Surrogate-model predictions for known or invented materials.

With ML-DFT (r2SCAN), we obtain for C₄Cu₂In₃ (C2/m, no. 12) an interband ε2 (1 eV) of 17.2.
With ML-DFT (r2SCAN), we obtain for CaMg11Al (Cmcm) an interband ε2 (1 eV) of 67.
Calculations on HgC (R3̄m, no. 166) with ML-r2SCAN+rVV10 yield an interband ε2 (1 eV) of 7.3.
With ML-DFT (r2SCAN), we obtain for AgZr₂Sb (P2₁/m, no. 11) an interband ε2 (1 eV) of 21.7.
Calculations on ScTiNbNi3 (P-4m2) with ML-DFT (r2SCAN) yield an interband ε2 (1 eV) of 35.4.
Calculations on ScAgSn (P-6m2) with ML-DFT (r2SCAN) yield an interband ε2 (1 eV) of 25.3.
With ML-DFT (r2SCAN), we obtain for Ga₆Pd₇Th₄ (Im3̄m, no. 229) an interband ε2 (1 eV) of 38.9.
With ML-DFT (r2SCAN), we obtain for Zr5MgRh4 (P4/mmm) an interband ε2 (1 eV) of 35.8.
With ML-DFT (r2SCAN), we obtain for PGe₅ (I4/mcm, no. 140) an interband ε2 (1 eV) of 18.4.
Calculations on CrAu6Ga (I4/mmm) with ML-DFT (r2SCAN) yield an interband ε2 (1 eV) of 41.3.
With ML-DFT (r2SCAN), we obtain for ScNi2Si (P63/mmc) an interband ε2 (1 eV) of 21.6.
With ML-DFT (r2SCAN), we obtain for Ga₃InPd (P2₁/m, no. 11) an interband ε2 (1 eV) of 72.
With ML-DFT (r2SCAN), we obtain for PtRhSi (F4̄3m, no. 216) an interband ε2 (1 eV) of 15.9.
With ML-DFT (r2SCAN), we obtain for Al₂MgZnCa (Imm2, no. 44) an interband ε2 (1 eV) of 16.1.
With ML-DFT (r2SCAN), we obtain for Sn₃IrCo₂Ba₃ (P6̄2m, no. 189) an interband ε2 (1 eV) of 23.3.
Calculations on Sc₈CAs₃Sn₃ (R3̄m, no. 166) with ML-DFT (r2SCAN) yield an interband ε2 (1 eV) of 18.8.